Crystal & Method & Remark & Static relative permittivity \\
\hline
a-Al$_{66}$H$_{34}$ (ρ = 1.901 g/cm³) & ML-r²SCAN & a learned potential made the glass & 12.1 \\
amorphous Al75Ta14Au11 oxide & ML-r²SCAN & a learned potential made the glass & 10.6 \\